* La3TaO7 (lanthanum tantalum oxide) (Cmcm), vanadium dopant on a La site: an ML model of the study of a defect (r2SCAN, against HSE06's band edges, with one trapped carrier's self-interaction removed) (remark: further charges may be stable) mid-gap defect formation energy in the most favourable chemical-potential limit 1.2 eV
* K2BaGeTe4 (Fd-3m): ML-DD-r2SCANH with spin-orbit coupling predicted energy gap 1.3 eV
* RuP2(101) [Pnnm]/CuAlO2(01-12) [R-3m] stack: ML-r2SCAN+rVV10 with HSE06 band edges ΔEv (film relative to the substrate) 1.2 eV
* Sc(0001) on Ca-ended CaTiO3(010) (orthorhombic perovskite structure): ML-r2SCAN+rVV10 (remark: this method failed a lab check) interfacial work of separation 1.9 J/m^2
* Mg2Mn4Zn2Se3S5 (P-1), (001)-oriented surface: ML-r²SCAN E_vac − E_VBM 5.8 eV
* amorphous gallium-antimony-tellurium-selenium (8 at.% Ga, 66 at.% Sb, 6 at.% Te and 20 at.% Se): ML-r2SCAN+rVV10 (remark: a learned potential made the glass) Young's modulus E 30 GPa
* Zr3GeO8(103) [I-42m] contacted by NbP(001) [I4_1md]: ML-r2SCAN+rVV10 with HSE06 band edges (remark: this method failed a lab check) electron Schottky barrier 1.5 eV
* Yb3Si5/H-terminated diamond(111) interface: ML-r²SCAN interfacial energy σ 0.3 J/m^2
* VWO4 (vanadium tungsten oxide) (Cmmm): ML-PBEsol+U static dielectric constant κ 30
* (Ti,Zr)Ox-inserted amorphous SiO2/HfO2 (inserted cations: 75% Ti, 25% Zr): ML-r²SCAN (remark: a learned potential made the glass; this method failed a lab check; the HfO2 is largely crystalline) threshold voltage shift -0.07 V
* amorphous germanium-tellurium-selenium (20 at.% Ge, 57 at.% Te and 23 at.% Se): ML-r2SCAN+rVV10 (remark: a learned potential made the glass) Young's modulus E 18 GPa
* Ir in Ni at 550 K: ML-r²SCAN grain boundary segregation free energy -0.2 eV
* RuSbTe (P2_1/c), Sb–Te antisite pair, charge: 0: ML-r²SCAN formation energy of a close antisite pair 0.2 eV
* PdSiS3 (C2/m): ML-r²SCAN static dielectric constant κ 8
* BaCuSeF (P4/nmm), Cu monovacancy (V_Cu), in the growth regime where the defect forms most readily: ML-r2SCAN with HSE06 band edges (remark: further charges may be stable) midgap formation energy -0.8 eV
* Li6Zn3(BO3)4 (C2/c), neutral B monovacancy (V_B), at the B-rich extreme: ML-r²SCAN formation energy 8.9 eV
* β-Al0.75In0.25GaO3/β-Al0.75Ga1.25O3 heterojunction on a (−201) β-Al1.5In0.5O3 substrate: an ML model of a dielectric-dependent hybrid + spin-orbit coupling (remark: this method failed a lab check) ΔEc (second layer relative to the first layer) 0.0 eV
* LaIrHg (Cmcm): ML-LDA predicted energy gap 0.0 eV
* Ba6AsP3 (P21/c): ML-r2SCAN+rVV10 compression modulus 29 GPa
* La4Y4ScAl10F (P1): ML-r²SCAN plasma frequency ωp 1.9 eV
* CaWO4(001)/Ag(001) interface: ML-r2SCAN+rVV10 (remark: this method failed a lab check) interfacial work of separation 0.5 J/m^2
* a-Si23.9Al10.2Y3.1Ti2O38.9N21.9: an ML model of a learned potential density 3.0 g cm⁻³
* Th2SnO5 (thorium tin oxide) (P2_1/m): ML-r²SCAN (remark: without LO-TO splitting) highest-frequency Γ mode without LO–TO splitting 640 cm^-1
* ScZr3N4 (scandium zirconium nitride) (P2/m), (102)-oriented surface: ML-r²SCAN γ_surf 1.6 J/m^2